Estimates, from a fitted model

# ML-estimated elastic stiffness constant C12 [GPa]; ML-estimated heat conductivity [W/(m K)]
Co2NbZr (Fm-3m), 130, 24
MgHfS3 (R-3c), 55, 2.5
Zn0.74Fe0.18Co0.06Mg0.02Al2O4, 170, 7.5
Mg0.93Pd0.07, 25, 67
WNbV, 180, 50
AgCl10Rb2SbTe, 13, 0.37
MgZn0.9Cu0.1F4, 72, 4.3
Ti0.56Pt0.44, 130, 6.6
O4SiTc, 100, 8
Ag3As, 70, 21
Ta0.54W0.46, 190, 68
Ti1.43Rh0.57, 130, 10
Co0.64Fe0.36 (Fm-3m), 150, 120
In2Te5S, 15, 0.66
Tl8.97Ag0.03Pd13, 90, 16
SeTe3Zn4, 44, 5.8
Zr0.8Gd0.2C0.94, 90, 18
YNi2CO2, 120, 13
AgTl, 55, 40
Cl2CsRb, 7.9, 0.9
Ag0.95Au0.05, 90, 330
As7S3, 9, 2.2
BrH4NO6P4, 13, 1.8
Sr0.92Ba0.08N2O6, 28, 2.0